Note: every value here is a machine-learned estimate of the named method's result; none was calculated or measured. Some random noise has been added.

At the ML-predicted r2SCAN level, the dopant segregation energy (positive if the dopant prefers the semiconductor interior to every interface site) for In on a host lattice site in the interfacial region of Er5Si3/SiGe(001) (remark: an idealized interface) is -1.1 eV.
In the ML-predicted HSE06 description of a complex of one Co atom in an interstitial position and an extra Ni atom between lattice sites at nearest-neighbour separation in silicon (remark: all defects neutral), the defect-defect binding energy is 1.07 eV.
Within ML-predicted r2SCAN, the bulk-to-interface segregation energy for one Pt atom in an interstitial position at the junction of Zn and Si(001) (remark: an idealized interface) comes to -2.2 eV.
If ML-predicted r2SCAN is used for an interface between Ca5Ge3 and Ge(001) containing P at a site normally held by Ge (remark: an idealized interface), the resulting segregation energy per atom (most stable interface position minus a position inside the semiconductor) is -1.6 eV.
We consider the nearest-neighbour pair of B at an interstitial site and Li at a site normally held by Ge in SiGe (F-43m) (remark: all defects neutral), for which the ML-predicted HSE06 defect-pair binding energy is about 5.4 eV.
Using ML-predicted HSE06, we find that the attachment energy (one extra neutral interstitial joining a neutral cluster, positive if bound) for the defect in silicon made by adding an extra Ta atom between lattice sites to the vacancy-centred Be3V cluster is 2.5 eV.
We report the ML-predicted HSE06 pairwise binding energy for the F interstitial in the first coordination shell of one Ge atom in place of a host Cd atom in zinc-blende CdTe (remark: all defects neutral) as about 1.7 eV.
